Learned estimates of DFT results for materials that may not exist (not simulated directly).

Compound	Space group	System	Theory	Remark	Acceptor ionization energy (−1/0) [eV]
Be4P2S	P-1	S_i	ML-r2SCAN+rVV10 with HSE06 band edges	further charges may be stable	1.41
MgAg2GeO4	I-4	Ni_Mg	ML-HSE	further charges may be stable	2.17
AsTeS2	P1	Sb_S	ML-r2SCAN with HSE06 band edges	further charges may be stable	0.82
KNaLaNbO5	P4/nmm	Ni on Nb's site	ML-r2SCAN with HSE06 band edges	further charges may be stable	1.78